ML-r2SCAN gives the (102) surface of SrCuSF (P4/nmm) (from the bulk band edges) an E_vac − E_CBM of 1.6 eV. ML-r2SCAN+rVV10 predicts that the (114) surface of AgIn3P2S2 (P-4m2) (from the bulk band edges) has an E_vac − E_CBM of 4.8 eV. ML-r2SCAN+rVV10 predicts that Mn16H12CoO12 (102) (P-1, No. 2) (from the bulk band edges) has an E_vac − E_CBM of 2.7 eV. ML-r2SCAN predicts that Be2SeN3 (110) (Cmc2_1, No. 36) (from the bulk band edges) has an E_vac − E_CBM of 3.7 eV. ML-r2SCAN gives the (101) surface of MgMn2As2 (I4/mmm) (from the bulk band edges) an E_vac − E_CBM of 3.8 eV. ML-HSE06 gives IrTe6Cl3 (10-14) (R-3c, No. 167) (from the bulk band edges) an E_vac − E_CBM of 4.3 eV. ML-r2SCAN predicts that the (100) surface of Ba2HoCl7 (P21/c) (from the bulk band edges) (remark: 4f levels left out) has an E_vac − E_CBM of 2.0 eV. ML-r2SCAN+rVV10 predicts that AgGaTeSe (101) (I2_12_12_1, No. 24) (from the bulk band edges) has an E_vac − E_CBM of 4.6 eV. ML-r2SCAN gives the (001) surface of LaYNb2O8 (I-4m2) (from the bulk band edges) an E_vac − E_CBM of 3.3 eV. ML-HSE06 predicts that the (010) surface of Ca2TaMoO6 (P21/c) (from the bulk band edges) has an E_vac − E_CBM of 2.5 eV. ML-r2SCAN predicts that Y3GaSe6 (130) (Cmc2_1, No. 36) (from the bulk band edges) has an E_vac − E_CBM of 3.7 eV. ML-HSE06 gives the (10-1) surface of AcH(CN2) (P2_1/m, No. 11) (from the bulk band edges) an E_vac − E_CBM of 1.4 eV. ML-r2SCAN gives Ca2PdO4 (110) (Cmmm, No. 65) (from the bulk band edges) an E_vac − E_CBM of 1.9 eV. ML-r2SCAN predicts that Rb2LiCo(CN)6 (001) (P2_1/c, No. 14) (from the bulk band edges) has an E_vac − E_CBM of 2.1 eV. ML-r2SCAN gives the (001) surface of Ti3Pt4Bi2Sb2 (I-42m) (from the bulk band edges) an E_vac − E_CBM of 3.8 eV. ML-r2SCAN gives yttrium orthovanadate (112) (Cmcm, No. 63) (from the bulk band edges) an E_vac − E_CBM of 4.1 eV.